Properties predicted by machine learning for real and hypothetical materials:

ML-HSE06 + spin-orbit coupling predicts that the junction between AlGaP (56.25% Al) and GaAs on a (110) ZnS substrate has a predicted band gap Eg of Al0.5625Ga0.4375P of 2.08 eV. ML-r2SCAN+rVV10 shifted to the HSE06 gap predicts that Sn22H19NOSe (P1, No. 1) has a theoretical maximum power conversion efficiency of a 0.5 μm thick solar cell from direct absorption of 22.8 %. ML-DFT (r2SCAN) gives Ir2TiGe (Fm-3m) a transport spin polarization of 67 %. ML-DFT (r2SCAN) gives ZnAg2Ge (I41md) a product of resistivity and electron mean free path along the least favourable axis of 16.5 ×10⁻¹⁶ Ω m². ML-r2SCAN+rVV10 and r2SCAN gives Na3LiGa4Se6 (C2/m, No. 12) a second-order elastic constant C66 of 23.1 GPa. ML-r2SCAN with HSE06 band edges predicts that Ru2P on a β-Ga2O3(100) substrate (remark: this method failed a lab check) has a p-type SBH of 3.54 eV. ML-r2SCAN+U gives MgNi2TeO6 (P21/c, No. 14) a mean-field transition temperature TMF of 35 K. ML-DFT (r2SCAN) predicts that CaRhSi3 (I4mm, No. 107) has a second-order elastic constant C12 of 79 GPa. ML-DFT (r2SCAN) predicts that Mn3Co4Ge (I4/mmm, No. 139) has a second-order elastic constant C11 of 383 GPa. ML-DFT (r2SCAN) gives Ta8CuMo4Rh3 (P3m1, No. 156) a second-order elastic constant C33 of 386 GPa. ML-r2SCAN+U+rVV10 gives Bi2CrO4 (I4/mmm, No. 139) a magnitude of the spin polarisation of the Fermi-level density of states of 13.3 %. ML-r2SCAN+rVV10 predicts that Ca7AlN3 (P3m1, No. 156) has a visible transmittance T_vis at a film thickness of 10 nm of 64.1 %. ML-DFT (r2SCAN) gives Sc4TiPd18PtAu4 (R3m) an imaginary part of the interband dielectric function at 0.5 eV of 86. ML-DFT (r2SCAN) predicts that Sr6Dy4Al3Tl2Ag24 (C2/m, No. 12) has a reflectance at 450 nm of 57.6 %. ML-r2SCAN shifted to the HSE06 gap gives NaBa2TcH6 (Fm-3m, No. 225) a real refractive index (589 nm) of 2.41. ML-DFT (r2SCAN) predicts that SrCuFeP2 (I-4m2) has a real relative permittivity (n² − k²) at 633 nm of 3.8. ML-DFT (r2SCAN) gives Zr6SnAu10 (Amm2, No. 38) a lowest plasmon energy of 12.5 eV. ML-r2SCAN, against HSE06's band edges gives an In_{C} center in diamond (carbon) a deepest defect transition level, from the nearer of the VBM and CBM of 1.69 eV. ML-DFT (r2SCAN) predicts that AlCu4Ir4 (C2/m, No. 12) has an imaginary part of the interband dielectric function at 2 eV of 27.5. ML-DFT (r2SCAN) predicts that ScZrP (Pnma, No. 62) has a vibrational free energy F_vib at T = 200 K of 25.7 meV/atom. ML-DFT (r2SCAN) gives Ti3CoNi2 (P4/mmm) a bare conduction-electron plasma energy Ep of 4.19 eV. ML-r2SCAN+rVV10 predicts that NaCl-type PaN(100) grown on cubic SrO(100) has a minimum distance across the interface d_min of 2.40 Å. ML-DFT (r2SCAN) predicts that ZrPt6Ga5 (Cmmm) has a visible transmittance T_vis at a film thickness of 10 nm of 22.5 %. ML-r2SCAN+rVV10 gives C6H6Cl4Br2 (P-1, No. 2) an E of 14.5 GPa.